1. Fe6S5 (space group Ibam, orthorhombic): ML-r2SCAN, quasi-harmonic to first order mean linear thermal expansion at 300 K by r2SCAN 12.4 10⁻⁶/K
2. CuGaBO4 (space group R-3, rhombohedral): ML-r2SCAN, quasi-harmonic to first order mean linear thermal expansion at 300 K by r2SCAN 2.6 10⁻⁶/K